Estimates for ideal, clean interfaces

Fd-3m LaRh2(111) on Fm-3m Ca(100); estimated r²SCAN+rVV10; work of separation: 1.97 J/m²
Fm-3m Fe3Si(111) on C2/m TaAs2(10-1); estimated r²SCAN+rVV10; work of separation: 2.7 J/m²
interface between CuZn(110) and anti-CdI2-structured Ta2C(01−11); estimated r²SCAN+rVV10 (remark: this method has passed no lab check, and failed one on pairs that react); work of separation: 3.05 J/m²
hexagonal NbN(10-12)/orthorhombic Ni2Ge(101) interface; estimated r²SCAN+rVV10; work of separation: 3.89 J/m²
tetragonal PaAs2(001)/cubic LaSe(100) interface; estimated r²SCAN+rVV10; work of separation: 1.14 J/m²
tetragonal Nb5Si3(101)/rhombohedral ZnSnF6(01-12) interface; estimated r²SCAN+rVV10 (remark: this method failed a lab check: work of separation); work of separation: 2.26 J/m²
interface between Al(111) and HfO2(110) (polar orthorhombic hafnia type); estimated r²SCAN+rVV10 (remark: this method failed a lab check: a work of adhesion's change between two substrates); work of separation: 1.38 J/m²
P63/mmc Cr2AlC(0001) on Pm-3m Ba3SnO(111); estimated r²SCAN+rVV10; work of separation: 2.32 J/m²